Surrogate-model predictions

{"compound": "Si2N2O", "space_group": "Cmc21", "system": "In on Si's site next to interstitial Fe", "method": "estimated HSE", "remark": "shallow levels aren't counted", "charge-state transition level (+/0) referenced to the VBM [eV]": 1.46}